Estimates, from a fitted model

# ML-estimated elastic constant C44 [gigapascals]; ML-estimated volume per atom [Å³ per atom]; ML-estimated formation enthalpy [eV atom⁻¹]
Ni₂MgGa 89 12.80 -0.37
SrMgCd2C6O14 24.8 11.80 -1.80
V0.84Y0.16 33.6 16.48 0.05
Nb₀.₂₅Mo₀.₇₅ 90 16.02 -0.09
Mn₂₃Nd₆ 45.0 17.25 -0.09
Hf₃Ba₃Si₂O₁₃ 62 14.36 -3.57
Rb₇Mn₄Cl₁₅ 8.1 28.8 -2.00
EuTi0.98Nb0.02O3 109 11.96 -3.46
R-3m Rh4C3 88 11.04 0.07
SbIO₄ 26.7 15.42 -0.98
Cu₀.₀₄Ba₀.₉₆IF 18.2 28.9 -3.16
MoPdW 111 15.27 -0.03
Ce₃B₂Ta₁₈ 70 18.74 -0.12
KCl0.69Br0.31 6.3 32.5 -2.20
Eu₀.₁₂Sr₀.₈₈ 10.1 54.2 -0.04
Nd₂In₂Ag₂S₇ 24.7 22.4 -1.25
AgSb 10.6 23.0 0.02
Cs₂SeBr₆ 8.7 34.1 -1.08
La₂Si₀.₁₅₁₂C₂.₈₇₃₇ 36.7 17.41 -0.37
Eu₀.₉₃Sr₀.₀₇O 51 17.24 -3.14
cubic HfCoNi (Fm-3m) 80 13.83 -0.45
AlSe 9.1 24.3 -0.98
Sr₃Ga₅As₇ 27.6 24.3 -0.77
GaIr₃ 122 14.11 -0.22